Task: estimate the ML-r²SCAN result for non-crystalline (SiO<sub>2</sub>)<sub>0.58</sub>(TiO<sub>2</sub>)<sub>0.42</sub> (remark: a learned potential made the glass).
Answer: estimated band gap including tail states 3.30 eV

Task: estimate the ML-HSE06 result for non-crystalline (SiO<sub>2</sub>)<sub>0.639</sub>(Al<sub>2</sub>O<sub>3</sub>)<sub>0.306</sub>(La<sub>2</sub>O<sub>3</sub>)<sub>0.054</sub> (remark: a learned potential made the glass).
Answer: estimated band gap including tail states 5.59 eV

Q: What does ML-r²SCAN give for amorphous Y35Al34Si31 oxynitride with 25% N (remark: a learned potential made the glass)?
A: The estimated band gap including tail states is 3.47 eV.

Q: What does ML-r²SCAN+D3 give for non-crystalline As<sub>39</sub>Te<sub>44</sub>Se<sub>17</sub> (remark: a learned potential made the glass)?
A: The estimated band gap excluding tail states is 1.13 eV.

Q: What does ML-r²SCAN give for non-crystalline (SiO<sub>2</sub>)<sub>0.795</sub>(Ta<sub>2</sub>O<sub>5</sub>)<sub>0.139</sub>(Sc<sub>2</sub>O<sub>3</sub>)<sub>0.066</sub> (remark: a learned potential made the glass)?
A: The estimated band gap including tail states is 4.03 eV.

Q: What does ML-HSE06 give for non-crystalline Si<sub>23</sub>Se<sub>30</sub>S<sub>47</sub> (remark: a learned potential made the glass)?
A: The estimated band gap excluding tail states is 3.19 eV.

Task: estimate the ML-r²SCAN+D3 result for non-crystalline Ge<sub>37</sub>Si<sub>57</sub>Sb<sub>6</sub> (remark: a learned potential made the glass).
Answer: estimated band gap excluding tail states 1.58 eV

Q: What does ML-r²SCAN+D3 give for non-crystalline Al<sub>13</sub>Ge<sub>28</sub>Te<sub>21</sub>Se<sub>38</sub> (remark: a learned potential made the glass)?
A: The estimated band gap excluding tail states is 1.43 eV.

Q: What does ML-HSE06 give for amorphous Ge15Si17Te38Se30 (remark: a learned potential made the glass)?
A: The estimated band gap excluding tail states is 1.75 eV.

Q: What does ML-HSE06 give for non-crystalline Ga<sub>8</sub>Ge<sub>5</sub>Se<sub>87</sub> (remark: a learned potential made the glass)?
A: The estimated band gap excluding tail states is 2.04 eV.

Task: estimate the ML-r²SCAN+D3 result for non-crystalline Ge<sub>20</sub>As<sub>21</sub>Se<sub>59</sub> (remark: a learned potential made the glass).
Answer: estimated band gap excluding tail states 1.71 eV

Task: estimate the ML-HSE06 result for amorphous Ga20S58Te22 (remark: a learned potential made the glass).
Answer: estimated band gap excluding tail states 1.57 eV

Q: What does ML-r²SCAN give for non-crystalline (SiO<sub>2</sub>)<sub>0.759</sub>(MgO)<sub>0.215</sub>(La<sub>2</sub>O<sub>3</sub>)<sub>0.026</sub> (remark: a learned potential made the glass)?
A: The estimated band gap including tail states is 4.36 eV.

Q: What does ML-HSE06 give for non-crystalline (Ga<sub>2</sub>O<sub>3</sub>)<sub>0.7</sub>(La<sub>2</sub>O<sub>3</sub>)<sub>0.3</sub> (remark: a learned potential made the glass)?
A: The estimated band gap including tail states is 4.57 eV.

Q: What does ML-r²SCAN give for a-Si$_{25.9}$Y$_{4.4}$Ti$_{3.7}$O$_{65.9}$ (remark: a learned potential made the glass)?
A: The estimated band gap including tail states is 3.55 eV.

Task: estimate the ML-HSE06 result for non-crystalline (SiO<sub>2</sub>)<sub>0.582</sub>(Al<sub>2</sub>O<sub>3</sub>)<sub>0.284</sub>(La<sub>2</sub>O<sub>3</sub>)<sub>0.135</sub> (remark: a learned potential made the glass).
Answer: estimated band gap including tail states 5.60 eV

Task: estimate the ML-HSE06 result for amorphous Al42Si40Ta18 oxynitride with 8% N (remark: a learned potential made the glass).
Answer: estimated band gap including tail states 4.37 eV

Q: What does ML-r²SCAN+D3 give for amorphous Si28Ga8Se64 (remark: a learned potential made the glass)?
A: The estimated band gap excluding tail states is 2.22 eV.

Q: What does ML-r²SCAN give for amorphous Si67Ti20Mg13 oxide (remark: a learned potential made the glass)?
A: The estimated band gap including tail states is 3.15 eV.

Q: What does ML-HSE06 give for amorphous Mg56Y44 oxynitride with 32% N (remark: a learned potential made the glass)?
A: The estimated band gap including tail states is 3.10 eV.

Task: estimate the ML-HSE06 result for non-crystalline (Al<sub>2</sub>O<sub>3</sub>)<sub>0.25</sub>(MgO)<sub>0.45</sub>(SiO<sub>2</sub>)<sub>0.3</sub> (remark: a learned potential made the glass).
Answer: estimated band gap including tail states 5.15 eV

Q: What does ML-HSE06 give for non-crystalline (La<sub>2</sub>O<sub>3</sub>)<sub>0.439</sub>(SiO<sub>2</sub>)<sub>0.485</sub>(Y<sub>2</sub>O<sub>3</sub>)<sub>0.076</sub> (remark: a learned potential made the glass)?
A: The estimated band gap including tail states is 5.41 eV.

Task: estimate the ML-r²SCAN+D3 result for non-crystalline Ge<sub>11</sub>Si<sub>24</sub>As<sub>9</sub>Te<sub>56</sub> (remark: a learned potential made the glass).
Answer: estimated band gap excluding tail states 1.19 eV

Task: estimate the ML-HSE06 result for non-crystalline Ga<sub>10</sub>As<sub>22</sub>Se<sub>68</sub> (remark: a learned potential made the glass).
Answer: estimated band gap excluding tail states 2.02 eV

Q: What does ML-HSE06 give for non-crystalline Ge<sub>14</sub>Si<sub>9</sub>As<sub>31</sub>Te<sub>40</sub>Se<sub>6</sub> (remark: a learned potential made the glass)?
A: The estimated band gap excluding tail states is 1.52 eV.

Q: What does ML-HSE06 give for non-crystalline Ge<sub>10</sub>As<sub>37</sub>Se<sub>53</sub> (remark: a learned potential made the glass)?
A: The estimated band gap excluding tail states is 2.17 eV.

Task: estimate the ML-HSE06 result for amorphous Se49Al27Y24 oxynitride with 11% N (remark: a learned potential made the glass).
Answer: estimated band gap including tail states 4.17 eV

Task: estimate the ML-r²SCAN result for amorphous La66Si20Al7Ti7 oxide (remark: a learned potential made the glass).
Answer: estimated band gap including tail states 3.94 eV

Q: What does ML-r²SCAN give for amorphous S86Mg14 oxide (remark: a learned potential made the glass)?
A: The estimated band gap including tail states is 4.17 eV.

Q: What does ML-HSE06 give for amorphous Si79Al13Ca8 oxide (remark: a learned potential made the glass)?
A: The estimated band gap including tail states is 5.84 eV.

Task: estimate the ML-HSE06 result for non-crystalline (SiO<sub>2</sub>)<sub>0.727</sub>(Y<sub>2</sub>O<sub>3</sub>)<sub>0.133</sub>(Ta<sub>2</sub>O<sub>5</sub>)<sub>0.079</sub>(TiO<sub>2</sub>)<sub>0.061</sub> (remark: a learned potential made the glass).
Answer: estimated band gap including tail states 4.95 eV

Q: What does ML-r²SCAN+D3 give for amorphous Ga51Si12Te30Se7 (remark: a learned potential made the glass)?
A: The estimated band gap excluding tail states is 1.47 eV.